{"formula": "SrCa4Sn15", "sg": "P4/mmm", "xc": "ML-r²SCAN", "plasma frequency [eV]": 4.80}
{"formula": "LaIr3Sn2", "sg": "C2/m", "xc": "ML-r²SCAN", "plasma frequency [eV]": 2.56}
{"formula": "Cu3 Dy4 Sb8", "sg": "No. 111", "xc": "ML-r²SCAN", "plasma frequency [eV]": 4.73}
{"formula": "Pd5SnTe", "sg": "P4/mmm", "xc": "ML-r²SCAN", "plasma frequency [eV]": 4.40}
{"formula": "Co3Ir2", "sg": "R-3m", "xc": "ML-r²SCAN", "plasma frequency [eV]": 6.71}
{"formula": "K6ZnP5", "sg": "Pmmn", "xc": "ML-r2SCAN+rVV10", "plasma frequency [eV]": 1.04}
{"formula": "B4 Pd1 Zr1", "sg": "No. 55", "xc": "ML-r²SCAN", "plasma frequency [eV]": 3.40}
{"formula": "Al1 Ba1 Ni2", "sg": "No. 59", "xc": "ML-r²SCAN", "plasma frequency [eV]": 3.59}
{"formula": "Ba5Zn2Ag", "sg": "I4/mcm", "xc": "ML-r²SCAN", "plasma frequency [eV]": 1.79}
{"formula": "Al27 La2 Nb4 Pb6 Pd12", "sg": "No. 157", "xc": "ML-r²SCAN", "plasma frequency [eV]": 2.67}
{"formula": "Mg2Ga", "sg": "P42/mnm", "xc": "ML-r2SCAN, from the Fermi surface", "mean plasma frequency [eV]": 5.75}
{"formula": "Al2 Mg6 Zr1", "sg": "No. 191", "xc": "ML-r²SCAN", "plasma frequency [eV]": 4.53}
{"formula": "Cu1 H3 Pd4", "sg": "No. 69", "xc": "ML-r²SCAN", "plasma frequency [eV]": 5.02}
{"formula": "Ir1 Ni1 Y2", "sg": "No. 38", "xc": "ML-r²SCAN", "plasma frequency [eV]": 3.86}
{"formula": "Ge2 Mn3 Sr1", "sg": "No. 194", "xc": "ML-r²SCAN", "plasma frequency [eV]": 3.07}
{"formula": "Al13 Ir1 Pd2 W1 Y4", "sg": "No. 21", "xc": "ML-r²SCAN", "plasma frequency [eV]": 3.02}
{"formula": "In5 Mg20 Sr8 Zn15", "sg": "No. 47", "xc": "ML-r²SCAN", "plasma frequency [eV]": 3.43}
{"formula": "Bi1 Co6 Lu12", "sg": "No. 204", "xc": "ML-r²SCAN", "plasma frequency [eV]": 1.47}
{"formula": "Al3 La1", "sg": "No. 6", "xc": "ML-r²SCAN", "plasma frequency [eV]": 2.38}
{"formula": "Li3 Mn2 Sc4", "sg": "No. 12", "xc": "ML-r²SCAN", "plasma frequency [eV]": 1.85}
{"formula": "ThAu2", "sg": "P6/mmm", "xc": "ML-r²SCAN", "plasma frequency [eV]": 4.82}
{"formula": "CaAu2InGa", "sg": "P4/nmm", "xc": "ML-r²SCAN", "plasma frequency [eV]": 5.51}
{"formula": "Ag3 Ba2 In1 Sn4", "sg": "No. 164", "xc": "ML-r²SCAN", "plasma frequency [eV]": 3.80}
{"formula": "LaIrIn5", "sg": "P4/mmm", "xc": "ML-r²SCAN", "plasma frequency [eV]": 4.70}
{"formula": "YPd4Yb3", "sg": "R-3m", "xc": "ML-r²SCAN", "plasma frequency [eV]": 3.67}
{"formula": "Zr2Ge3Te", "sg": "Cmcm", "xc": "ML-r2SCAN, from the Fermi surface", "mean plasma frequency [eV]": 3.12}
{"formula": "TiZn6Pt", "sg": "P4/mmm", "xc": "ML-r²SCAN", "plasma frequency [eV]": 4.16}
{"formula": "Ag3 Al6 Cu1 V2", "sg": "No. 160", "xc": "ML-r²SCAN", "plasma frequency [eV]": 2.89}
{"formula": "Al3 Ca1 La2 Rh3", "sg": "No. 57", "xc": "ML-r²SCAN", "plasma frequency [eV]": 2.63}
{"formula": "Al1 Er1 Ge1", "sg": "No. 62", "xc": "ML-r²SCAN", "plasma frequency [eV]": 2.90}
{"formula": "In1 P2 Rh1 S4 Sc8", "sg": "No. 12", "xc": "ML-r²SCAN", "plasma frequency [eV]": 2.54}
{"formula": "Au1 Hf3 S1", "sg": "No. 63", "xc": "ML-r²SCAN", "plasma frequency [eV]": 3.16}